Rough figures, taken from calculations and perturbed at random.

With exchange and correlation described by approximate HSE06 hybrid DFT, the metastable transition level above valence band (+3/+2) for a vacancy of O next to interstitial H in InGaZnO4 (P2/m, an ordered alloy) (remark: v_O–H_i(+3) may not be converged) is about 2.24 eV.
The approximate HSE06 hybrid DFT number for the metastable transition level above valence band (-1/-2) of a missing O atom paired with the H interstitial (v(O)–Hᵢ) in ferroelectric orthorhombic HfO₂ is 5.90 eV.
Method: approximate PBE0; property: metastable transition level above valence band (+1/0); structure: F at the O position (F(O)) in orthorhombic HfO₂ (Pca2₁, No. 29); value: 6.53 eV.
Within approximate r2SCAN meta-GGA, the metastable transition level above valence band (0/-1) for a vacancy of Hf next to interstitial Li in monoclinic HfO2 (P21/c) (remark: the host may rearrange around v_Hf–Li_i(0)) comes to about 0.73 eV.
Within the approximate HSE06 hybrid DFT approximation, the metastable transition level above valence band (-2/-3) for F at the O position paired with a missing Zr atom (F(O)–v(Zr)) in zircon (O₄SiZr) takes the value about 1.76 eV.
This section concerns Sr on Zr's site in monoclinic ZrO2 (P21/c), whose metastable transition level above valence band (-1/-2) in approximate r2SCAN meta-GGA is 0.2 eV.
For Ti at the Zr position paired with a missing Zr atom (Ti(Zr)–v(Zr)) in monoclinic O₂Zr (P2₁/c, No. 14) (remark: Ti_Zr–v_Zr can rearrange into a lower defect), the approximate HSE06 hybrid DFT metastable transition level above valence band (-3/-4) is about 1.34 eV.
Question: For O at the As position paired with Sn at the Ga position (O(As)–Sn(Ga)) in cubic AsGa, what is the metastable transition level above valence band (+1/0) in approximate HSE06 hybrid DFT? Answer: about -0.19 eV.
[approximate r2SCAN meta-GGA] The metastable transition level above valence band (-1/-2) for Al at the Hf position paired with In at the Hf position (Al(Hf)–In(Hf)) in monoclinic HfO₂ is 0.88 eV.
The table lists the approximate r2SCAN meta-GGA metastable transition level above valence band (+1/0) for F on O's site next to F on O's site in MgO (Fm-3m) as 6.02 eV.
With the approximate HSE06 hybrid DFT functional, the metastable transition level above valence band (0/-1) for C on N's site next to Zn on Ga's site in wurtzite GaN (P63mc) works out to 0.35 eV.
